Neural-network predictions for known or invented materials:

Calculations on the (0001) face of RuW₁₈S₃₅ (No. 156) with ML-r²SCAN+rVV10 yield an ionization potential of 5.43 eV. With ML-r²SCAN+rVV10, we obtain for the (0001) surface of PbHfO3 (R-3) an ionization potential of 4.99 eV. With ML-r2SCAN meta-GGA, we obtain for the (001) surface of MgAl2Si6O16 (P1) an ionization potential of 7.34 eV. With ML-r²SCAN+rVV10, we obtain for the (102) face of CsI₄ (No. 14) an ionization potential of 5.93 eV.